In place of calculations or measurements, all entries below give a machine-learned model's estimate of what the named method would yield. Some random noise has been added.

If surrogate r²SCAN is used for Pd (111)/Mo2C (111) (ζ-Fe2N structure) with fluorine at 1/2 monolayer coverage between film and substrate (remark: not checked against measurements), the resulting interfacial work of separation is 0.6 J/m^2.
This section concerns RuAl (110) bonded to W-terminated WC (0001) (tungsten carbide structure) with chlorine at a dose of 1.3e15 cm^-2 in between (remark: this method has passed no lab check, and failed one on pairs that react), whose relaxed separation energy per unit area in surrogate r²SCAN+rVV10 is about 1.55 J/m^2.
Entry for Al3Sc (111) bonded to B-terminated VB2 (0001) (aluminium diboride structure) with silicon at a coverage of 0.81 ML in between (remark: this method has passed no lab check, and failed one on pairs that react): surrogate r²SCAN+rVV10 work of separation = 1.98 J/m^2.
System: SrF2 (110) (fluorite structure) coated with Ru (0001), with 8.5e14 aluminum atoms per square centimetre at the boundary (remark: this method failed a lab check: a work of adhesion's change between two substrates); functional: surrogate r²SCAN+rVV10; relaxed separation energy per unit area: about 0.8 J/m^2.
Property: separation energy per unit area (after relaxation, impurity kept on the side that minimizes the energy); system: the CuPd (110)/WO2 (100) (tugarinovite structure) stack with chlorine impurities at 2.7e14 cm⁻² between the layers (remark: not checked against measurements); surrogate r²SCAN value: about 0.3 J/m^2.
In the surrogate r²SCAN description of Co (0001) deposited over oxygen at a coverage of 1/4 ML on ThO2 (111) (fluorite structure) (remark: not checked against measurements), the relaxed work of adhesion is 0.8 J/m^2.
Q: What is the surrogate r²SCAN+rVV10 relaxed work of separation for the interface between NiAl (110) and HfSi2 (101) (C49 structure) containing an amount of chlorine equivalent to 0.29 ML (remark: this method has passed no lab check, and failed one on pairs that react)? A: 0.8 J/m^2.
Note that the surrogate r²SCAN+rVV10 relaxed work of separation (cost per unit area of detaching the film, with the impurity on the more favourable face) for the interface between Ag (001) and BaF2 (111) (fluorite structure) containing 5.1 atoms/nm² of oxygen (remark: this method failed a lab check: a work of adhesion's change between two substrates) is about 0.47 J/m^2.
For Ru (0001) on C-terminated WC (0001) (tungsten carbide structure) with 2.7e14 magnesium atoms per square centimetre trapped beneath the film (remark: not checked against measurements), the surrogate r²SCAN relaxed film-substrate work of separation is 3.24 J/m^2.
Based on surrogate r²SCAN, the interfacial work of separation (both surfaces relaxed, impurity retained by the one that binds it more strongly) for Mo (110) bonded to LaScO3 (001) (orthorhombic perovskite structure) with 1.1e15 atoms/cm² of phosphorus in between (remark: not checked against measurements) is estimated at 0.53 J/m^2.
Surrogate r²SCAN predicts the relaxed separation work (lower of the values for leaving the impurity on the film or on the substrate) for an overlayer of Pt (001) on ZrO2 (001) (tetragonal zirconia structure) with titanium at an areal density of 3.1 nm^-2 at the buried interface (remark: not checked against measurements) to be 1.3 J/m^2.
Surrogate r²SCAN work of separation (relaxed, with the impurity staying on whichever surface gives the lower energy) for Au (111) on Ti-terminated TiB2 (0001) (aluminium diboride structure) with 10.8 atoms/nm² of manganese where the two meet (remark: not checked against measurements): about 3.5 J/m^2.
The value we adopt for the surrogate r²SCAN relaxed work of adhesion of a film of Al (111) on N-terminated Ti3AlN (001) (antiperovskite structure) with fluorine at a coverage of 0.42 ML at the interface (remark: not checked against measurements) is 0.76 J/m^2.
For Mo (110) on LaScO3 (001) (orthorhombic perovskite structure) with 7.5 chlorine atoms per square nanometre where the two meet (remark: not checked against measurements), the relaxed separation work (lower of the values for leaving the impurity on the film or on the substrate) at the surrogate r²SCAN level of theory is 0.3 J/m^2.
